Estimated by a model fitted to DFT

CdTe (space group F-43m, cubic), V_{Te}-mediated O_{Te} diffusion, zinc-blende, charge state +4 by surrogate DFT-HSE06 => migration barrier 1.1 eV
ordered Hf0.5Zr0.5O2 (space group Pc, monoclinic), manganese dopant on a zirconium site paired with a lithium dopant on a hafnium site, ordered alloy by ML-DFT-HSE06 => binding energy (positive if they attract) (between neutral defects) 0.91 eV
Si3N4 (space group P6_3/m, hexagonal), boron interstitial migration, β-phase, charge state +3 by ML-estimated DFT-r2SCAN => migration barrier 0.59 eV
wurtzite ZnO (space group P63mc), Lu on Zn's site next to Na on Zn's site by surrogate DFT-HSE06 => binding energy (positive if they attract) (Fermi level at the valence band's top) 0.51 eV
cubic Y2O3 (space group Ia-3), Si on Y's site next to Ti on Y's site by surrogate DFT-HSE06 => binding energy (positive if they attract) (Si_Y(0) + Ti_Y(0) → Si_Y–Ti_Y(0)) 0.91 eV
TiC (space group Fm-3m, cubic), V_{Ti}-mediated S_{Ti} diffusion, rock-salt by ML-DFT-r2SCAN => migration barrier 4.84 eV
HfO2 (space group Pca2_1, orthorhombic), tungsten dopant on a hafnium site paired with a silicon dopant on an oxygen site by ML-predicted DFT-HSE06 (remark: shallow levels aren't counted) => transition level below conduction band (-4/-6) 0.43 eV
monoclinic ZrO2 (space group P2_1/c, monoclinic), oxygen self-interstitial paired with a scandium dopant on a zirconium site by surrogate DFT-HSE06 (remark: shallow levels aren't counted) => transition level above valence band (-1/-3) 2.68 eV